According to ML-DFT (r2SCAN), (V,Ga)Ox-inserted amorphous SiO2/HfO2 (inserted cations: 75% V, 25% Ga) (remark: a learned potential made the glass; this method failed a lab check; the HfO2 is largely crystalline) has a Vth change of -0.105 V.
At the ML-DD-RSH-CAM level, the point defect Ni_Zn in CuZn2InS4 (space group I-42m, No. 121) (remark: further charges may be stable) shows a (+1/0) thermodynamic transition level above the valence band edge of 0.90 eV.